AcOAt in R-3m; ML-r²SCAN+rVV10 shifted to the HSE06 gap; refractive index at long wavelengths 2.2
Pd2Pt3ZnGe4 in P-4m2; ML-r2SCAN meta-GGA; universal anisotropy index 1.2
CaNi2IrO6 in R3; ML-r2SCAN meta-GGA; widest phonon gap 44 cm-1
a-SiO2-HfO2-SrO (32 mol% HfO2 and 28 mol% SrO, balance SiO2); ML-r²SCAN+rVV10 (remark: a learned potential made the glass); mean bond length 2.14 Å
Ca3GeS2F6 in P-3m1; ML-r2SCAN meta-GGA; r2SCAN gap without the coupling 3.8 eV
BaV2Se6 in C2/c; ML-r²SCAN + SOC; r2SCAN gap with the coupling 0.6 eV
FeRh (110) on AlB2-type YSi2 (10-10); ML-r²SCAN+rVV10; shortest distance across 2.3 Å
LiGa in I41/amd; ML-r2SCAN meta-GGA; cohesive energy with spin-orbit coupling 2.6 eV/atom